These calculated values have been blurred a little, so none is exact.

Based on approximate HSE06, the charge-state transition level (+/0) under the CBM for Te_Si-Pt_Si in diamond cubic Si is estimated at about 1.0 eV.
The short answer is that the approximate HSE06 charge-state transition level (0/−) under the CBM for Ti_Hf-F_O in ferroelectric orthorhombic HfO2 is about 1.41 eV.
Going by approximate HSE06, the charge-state transition level (+/0) under the CBM for F_i-C_O in monoclinic HfO2 (#14) (remark: C_O–F_i(+1) can rearrange into a lower defect; C_O–F_i can rearrange into a lower defect) should be about 1.98 eV.
Entry for interstitial H next to interstitial H in hexagonal La2O3 (P-3m1): approximate HSE06 charge-state transition level (0/2−) under the CBM = about 1.25 eV.
Note that the approximate HSE06 charge-state transition level (2+/+) under the CBM for Bi_Si-Bi_Si in diamond cubic Si (#227) is 0.4 eV.
Next is the point defect V_Ti in rutile TiO2 (remark: sensitive to the host's soft mode; the host may rearrange around v_Ti(0)), where approximate HSE06 puts the charge-state transition level (0/4−) under the CBM at about 1.89 eV.
Method: approximate HSE06; property: charge-state transition level (2−/3−) under the CBM; structure: Zr on Sc's site next to a vacancy of O in cubic Sc2O3 (Ia-3) (remark: at or just beyond a band edge in HSE06); value: about -0.2 eV.
The value we adopt for the approximate HSE06 charge-state transition level (+/−) under the CBM of the point defect O_N in β-Si3N4 (remark: the host may rearrange around O_N(-1)) is about 2.39 eV.
Turning to Mg on Ga's site next to O on P's site in zinc-blende GaP (F-43m), the approximate HSE06 charge-state transition level (0/−) under the CBM amounts to 0.47 eV.
With approximate HSE06, the charge-state transition level (2−/4−) under the CBM for V_Hf-Si_Hf in HfO2 (#29) (remark: the host may rearrange around Si_Hf–v_Hf(-2); Si_Hf–v_Hf(-4) may not be converged) is about 4.4 eV.
In the approximate HSE06 description of V_Hf-F_O in HfZrO4 (#7, an ordered alloy) (remark: F_O–v_Hf(+1) can rearrange into a lower defect; the host may rearrange around F_O–v_Hf(+1); the host may rearrange around F_O–v_Hf(0); F_O–v_Hf can rearrange into a lower defect), the charge-state transition level (+/0) under the CBM is about 4.93 eV.
